Surrogate-model predictions for known or invented materials:

Calculations on CoNbO₅ [C2/m] with ML-r2SCAN+U yield an electron band mass of 3.5 m_0.
With ML-r2SCAN meta-GGA, we obtain for ZnSr₃In₂O₆F₂ [P2₁] a formation energy of -2.61 eV per atom.
With ML-r2SCAN meta-GGA, we obtain for amorphous Si₀.₆₆Al₀.₁₇Y₀.₁₇OxNy (N/(N+O) = 0.26) (remark: a learned potential made the glass) a DC dielectric constant of 8.2.
With ML-r2SCAN meta-GGA, we obtain for LaAg₄Al₂ [Immm] a formation energy of -0.24 eV per atom.
Calculations on SrPb₅S₆ [C2/m] with ML-r2SCAN+rVV10 yield an electron band mass of 0.227 m_0.
Calculations on a V_As center in CdGaAsS [R3m] with ML-HSE06 hybrid DFT (remark: further charges may be stable) yield a charge-state transition level (0/-) referenced to the VBM of 1.07 eV.
With ML-HSE06 + spin-orbit coupling, we obtain for the AlGaAs (Al fraction 0.75)–ZnTe heterointerface grown on GaAs(001) (remark: this method failed a lab check) a band offset CBM(ZnTe) − CBM(Al₀.₇₅Ga₀.₂₅As) of 0.30 eV.
With ML-r2SCAN+rVV10, we obtain for a Sr₂AtH₃(101̄1) slab [R3̄m] (from the bulk band edges) an E_vac − E_VBM of 4.29 eV.
With ML-RPBE, we obtain for a Pd₅CuTe(105) slab [P4/mmm] an adsorption energy of atomic hydrogen at the GGA-RPBE level of -0.43 eV.
Calculations on CsTmCdTe₃ [Cmcm] with ML-r2SCAN+rVV10 yield a modulus of rigidity of 14.6 GPa.
With an ML model of a learned potential, we obtain for amorphous Ge21Ga6Si12Te51Se10 a volumetric mass density of 4.76 g cm⁻³.
Calculations on K2(OH)F [F-43m] with ML-HSE06 hybrid DFT yield an ε_inf of 1.98.